Neural-network predictions for known or invented materials (not simulated directly)

With ML-r²SCAN+rVV10, we obtain for Er2MgTe4 in Fd-3m, #227 a bulk modulus B of 46 GPa.
Calculations on Zn3CrSe6 in R-3, #148 with ML-r2SCAN meta-GGA yield a bulk modulus B of 55 GPa.
With ML-r2SCAN meta-GGA, we obtain for Co8Ir3Pd9Rh2 in P2/m, #10 a bulk modulus B of 211 GPa.
Calculations on ZnRuGa in Cmcm with ML-r2SCAN meta-GGA yield a bulk modulus B of 159 GPa.
Calculations on Ba7TaN4F6 in Amm2 with ML-r2SCAN meta-GGA yield a bulk modulus B of 59 GPa.
Calculations on Ca2NbVO6 in P21/c, #14 with ML-r²SCAN+U yield a bulk modulus B of 179 GPa.
With ML-r²SCAN+rVV10, we obtain for NaCa2Lu2AsSe2S2 in C2/m, #12 a bulk modulus B of 59 GPa.
With ML-r2SCAN meta-GGA, we obtain for LiPdSe2 in P-3, #147 a bulk modulus B of 45 GPa.